Machine-learning estimates, not calculations

With ML-predicted r²SCAN+rVV10, we obtain for a CdF₂(110)/RuAs₂(010) stack a separation work of 0.79 J m⁻².
With ML-predicted r²SCAN+rVV10, we obtain for a hexagonal Co(10-10)/LaZn(110) stack a separation work of 3.22 J m⁻².